# Approximate values from a learned model for known or invented materials (not simulated directly)

compound, symmetry, system, functional, result
triclinic As8 Ga1 In7 Sb16 Te16, "P-1, triclinic", -, ML-HSE, formation energy per atom -0.2 eV/atom
hexagonal Al5 Bi1 Ca5, "P-6m2, hexagonal", (10-12) surface, ML-r²SCAN, vacuum work function 2.9 eV